Estimates for ideal, clean interfaces

Compound  Method  Remark  Ideal work of separation [J/m²]
film of NbB₂(101̄1) [P6/mmm] on ZrSi₂(001) [Cmcm]  ML-r²SCAN+rVV10  -  2.6
film of Pd₇Se₄(110) [P2₁2₁2] on Cu(100) [Fm3̄m]  ML-r²SCAN+rVV10  -  2.6
Fm-3m Cu(111) on Pm-3m TiTc(110)  ML-r²SCAN+rVV10  -  3.9
P-6m2 WN(10-10) on Cmc21 WP2(111)  ML-r²SCAN+rVV10  -  1.7
Fm-3m SrCl2(111) on Pnma BaCu2Se2(001)  ML-r²SCAN+rVV10  -  0.5
P42/mnm CrO2(110) on C2/m Hf2Te(100)  ML-r²SCAN+rVV10  -  3
film of MnIr(101) [P4/mmm] on NbPd₃(001) [I4/mmm]  ML-r²SCAN+rVV10  -  4.5
Ag(001) on V-terminated aluminium diboride-type VB₂(0001)  ML-r²SCAN+rVV10  this method has passed no lab check, and failed one on pairs that react  3.2
film of ZnP₂(001) [P4₃2₁2] on ZnO(101̄0) [P6₃mc]  ML-r²SCAN+rVV10  -  1.4
film of TaN(101̄1) [P6̄m2] on LaMg₂(111) [Fd3̄m]  ML-r²SCAN+rVV10  -  2.7
film of Al(100) [Fm3̄m] on Co₂MnGa(100) [Fm3̄m]  ML-r²SCAN+rVV10  -  5
film of IrO₂(101) [P4₂/mnm] on Ti₃AlN(100) [Pm3̄m]  ML-r²SCAN+rVV10  -  4.8
film of YSi₂(101) [I4₁/amd] on Ag(111) [Fm3̄m]  ML-r²SCAN+rVV10  -  1.8
film of Ta(100) [Im3̄m] on LiNbO₃(112̄0) [R3c]  ML-r²SCAN+rVV10  this method failed a lab check: work of separation  2.6
film of Ti₃AlC₂(0001) [P6₃/mmc] on Rh(111) [Fm3̄m]  ML-r²SCAN+rVV10  -  5.9
film of Ga₂O₃(0001) [R3̄c] on Ar(111) [Fm3̄m]  ML-r²SCAN+rVV10  -  0.2